Within ML-r2SCAN+rVV10, BaGaAsO (Cmcm, #63) is found to have a B0 of 65 GPa.
Na8TiGe3O12 (P2, #3) was studied in ML-r2SCAN, where its B0 equals 64 GPa.
Within ML-r2SCAN, Ti17Al21Sn14W10C13 (I4mm, #107) is found to have a B0 of 147 GPa.
Within ML-r2SCAN, TaSe3Au2 (P-3m1, #164) is found to have a B0 of 51.7 GPa.
Nb4CrSe4 (C2/m, #12) was studied in ML-r2SCAN, where its B0 equals 81 GPa.
Within ML-r2SCAN, NiPbBi (P-62m) is found to have a B0 of 69 GPa.
Mn3ZnCN (P-3m1, #164) was studied in ML-r2SCAN, where its B0 equals 133 GPa.
Within ML-r2SCAN+U, Fr2TlCoF6 (Immm, #71) is found to have a B0 of 36.6 GPa.
NaGeB3 (Pa-3, #205) was studied in ML-r2SCAN, where its B0 equals 106 GPa.
Within ML-r2SCAN, ScAlMn (F-43m, #216) is found to have a B0 of 73 GPa.
Within ML-r2SCAN, AgNiGa2 (C2/m, #12) is found to have a B0 of 111 GPa.
Mg4IrIn3 (P4/mmm) was studied in ML-r2SCAN, where its B0 equals 61 GPa.